# Estimates from a network trained on simulations for known or invented materials (not calculations)

crystal  space group  functional  elastic constant (C33) [GPa]
Ra3PdRuO6  C2/c  ML-r2SCAN  158